# Properties predicted by machine learning for known or invented materials (not simulated directly)

ML-DFT (r2SCAN) run on CoP (space group Pnma), (010) surface finished: specific surface energy = 1.4 J m-2
ML-DFT (r2SCAN) run on Rh₃AsS₆ (space group R3), (11-20) slab finished: specific surface energy = 0.9 J m-2